Q: What does ML-r2SCAN+rVV10 give for single-layer WSSe (Se side down) on an antimony (0001) electrode?
A: The work per unit area to rigidly separate the interface is 0.25 J/m^2.

Q: What does ML-r2SCAN+rVV10 give for single-layer bismuth selenide on a molybdenum (111) electrode?
A: The work per unit area to rigidly separate the interface is 4.45 J/m^2.

Task: estimate the ML-r2SCAN+rVV10 result for single-layer palladium diselenide on a Td-WTe2 electrode.
Answer: work per unit area to rigidly separate the interface 0.28 J/m^2

Task: estimate the ML-r2SCAN+rVV10 result for single-layer molybdenum ditelluride on a lead (111) electrode.
Answer: work per unit area to rigidly separate the interface 0.43 J/m^2